{"compound": "lanthanum aluminum oxynitride glass (Al/(La+Al) = 0.13, N/(N+O) = 0.67)", "method": "ML-r2SCAN+rVV10", "remark": "a learned potential made the glass", "elastic modulus (E) [GPa]": 69}
{"compound": "H-C-N-Si glass (29 at.% C, 22 at.% N and 6 at.% Si, balance H, 2.327 g/cm3)", "method": "ML-r2SCAN+rVV10", "remark": "a learned potential made the glass", "elastic modulus (E) [GPa]": 174}
{"compound": "Si0.55Ca0.28Li0.17O1.465 glass", "method": "ML-r2SCAN+rVV10", "remark": "a learned potential made the glass", "elastic modulus (E) [GPa]": 69}
{"compound": "SiO2–Al2O3–Y2O3 glass (85.1 mol% SiO2, 8 mol% Al2O3, 6.9 mol% Y2O3)", "method": "ML-r2SCAN+rVV10", "remark": "a learned potential made the glass", "elastic modulus (E) [GPa]": 74}
{"compound": "Ge0.32Si0.25Se0.43 glass", "method": "ML-r2SCAN+rVV10", "remark": "a learned potential made the glass", "elastic modulus (E) [GPa]": 34.2}
{"compound": "Ta0.37Si0.23Sb0.4 glass", "method": "ML-r2SCAN+rVV10", "remark": "a learned potential made the glass", "elastic modulus (E) [GPa]": 85}
{"compound": "amorphous Ge45S24Ga31", "method": "ML-r2SCAN+rVV10", "remark": "a learned potential made the glass", "elastic modulus (E) [GPa]": 79}
{"compound": "Co0.66Ge0.13Si0.21 glass", "method": "ML-DFT (r2SCAN)", "remark": "a learned potential made the glass; the modulus is about 15% above a fully relaxed glass's", "elastic modulus (E) [GPa]": 163}
{"compound": "Hf0.82Ta0.07Ga0.07Y0.04O1.98 glass", "method": "ML-r2SCAN+rVV10", "remark": "a learned potential made the glass", "elastic modulus (E) [GPa]": 144}
{"compound": "Y0.55Sr0.45O1.275 glass", "method": "ML-r2SCAN+rVV10", "remark": "a learned potential made the glass", "elastic modulus (E) [GPa]": 75}
{"compound": "Ag0.18Se0.82 glass", "method": "ML-r2SCAN+rVV10", "remark": "a learned potential made the glass", "elastic modulus (E) [GPa]": 21.5}
{"compound": "Ga0.12Ge0.08Sb0.5S0.3 glass", "method": "ML-r2SCAN+rVV10", "remark": "a learned potential made the glass", "elastic modulus (E) [GPa]": 35.4}
{"compound": "Ta0.04Si0.57Se0.39 glass", "method": "ML-r2SCAN+rVV10", "remark": "a learned potential made the glass", "elastic modulus (E) [GPa]": 45.2}
{"compound": "Co0.79Zr0.06B0.15 glass", "method": "ML-DFT (r2SCAN)", "remark": "a learned potential made the glass; the modulus is about 15% above a fully relaxed glass's", "elastic modulus (E) [GPa]": 163}
{"compound": "Hf0.86Nb0.08Si0.06O2.04 glass", "method": "ML-r2SCAN+rVV10", "remark": "a learned potential made the glass", "elastic modulus (E) [GPa]": 139}
{"compound": "amorphous Zr96Ca4 oxynitride with 6% N", "method": "ML-r2SCAN+rVV10", "remark": "a learned potential made the glass", "elastic modulus (E) [GPa]": 139}